crystal  space group  theory  incompressibility K [GPa]
Pt6MgGe3Si  P-6m2, #187  ML-r²SCAN  181
In3AsS6  P41212, #92  ML-r2SCAN+rVV10  52
MgGdCsTe3  Cmcm, #63  ML-r2SCAN+rVV10  21
MgHf4C4  I4/m, #87  ML-r²SCAN  177